| crystal | functional | remark | predicted Tauc gap energy E<sub>T</sub> [eV] |
|---|---|---|---|
| melt-quenched amorphous Sn<sub>0.55</sub>Al<sub>0.28</sub>W<sub>0.17</sub>O<sub>2.03</sub> | ML-r²SCAN with HSE06's shift | a learned potential made the glass; this method failed a lab check | 3.60 |
| melt-quenched amorphous zirconium aluminum oxynitride (Al/(Zr+Al) = 0.36, N/(N+O) = 0.6) | ML-r²SCAN with HSE06's shift | a learned potential made the glass; this method failed a lab check | 3.13 |
| melt-quenched amorphous Sn<sub>0.4</sub>Zn<sub>0.24</sub>In<sub>0.21</sub>W<sub>0.15</sub>O<sub>1.805</sub> | ML-r²SCAN with HSE06's shift | a learned potential made the glass; this method failed a lab check | 3.11 |
| amorphous Ge14In25Se61 | ML-r²SCAN with HSE06's shift | a learned potential made the glass; this method failed a lab check | 1.41 |
| melt-quenched amorphous Hf<sub>0.53</sub>Lu<sub>0.27</sub>Ta<sub>0.2</sub>O<sub>1.965</sub> | ML-r²SCAN with HSE06's shift | a learned potential made the glass; this method failed a lab check | 5.05 |
| melt-quenched amorphous La<sub>0.44</sub>Ta<sub>0.31</sub>Ti<sub>0.2</sub>Zr<sub>0.05</sub>O<sub>1.935</sub> | ML-r²SCAN with HSE06's shift | a learned potential made the glass; this method failed a lab check | 4.68 |
| melt-quenched amorphous Ta<sub>0.44</sub>Zr<sub>0.27</sub>Te<sub>0.24</sub>Ge<sub>0.05</sub>O<sub>2.22</sub> | ML-r²SCAN with HSE06's shift | a learned potential made the glass; this method failed a lab check | 4.31 |
| melt-quenched amorphous As<sub>0.26</sub>Sb<sub>0.16</sub>Se<sub>0.58</sub> | ML-r²SCAN with HSE06's shift | a learned potential made the glass; this method failed a lab check | 1.46 |
| melt-quenched amorphous Sn<sub>0.09</sub>Ge<sub>0.16</sub>Se<sub>0.32</sub>S<sub>0.43</sub> | ML-r²SCAN with HSE06's shift | a learned potential made the glass; this method failed a lab check | 1.74 |
| melt-quenched amorphous silicon boron aluminum oxynitride (B/(Si+B+Al) = 0.14, Al/(Si+B+Al) = 0.14, N/(N+O) = 0.46) | ML-r²SCAN with HSE06's shift | a learned potential made the glass; this method failed a lab check | 5.21 |
| amorphous Si66Ba25Ti9 oxynitride with 36% N | ML-r²SCAN with HSE06's shift | a learned potential made the glass; this method failed a lab check | 3.69 |
| amorphous Zn37Ge28W19Ga16 oxide | ML-r²SCAN with HSE06's shift | a learned potential made the glass; this method failed a lab check | 4.15 |